Estimates, from a fitted model

compound | ML-estimated formation enthalpy [eV/atom]
tantalum monohydride (TaH) is -0.18
chromium bromide (CrBr<sub>4</sub>) is -0.9
Pt-In compound Pt<sub>2</sub>In is -0.49
Ti-V compound TiV<sub>2</sub> is -0.04
Ce0.6Pd2Zr0.4 is -0.8
sodium tetrachloroberyllate (Na<sub>2</sub>BeCl<sub>4</sub>) is -2.0
Ho3Pt2 is -1.1
Mn-Mg compound MnMg<sub>2</sub> (Pnnm) is 0.02